{"formula": "Zn4S(AsS4)2", "sg": "R-3", "case": "Al on Zn's site, in the growth that favours it most", "xc": "ML-r2SCAN with HSE06 band edges", "remark": "further charges may be stable", "formation energy (E_F = E_g/2) [eV]": 0.77}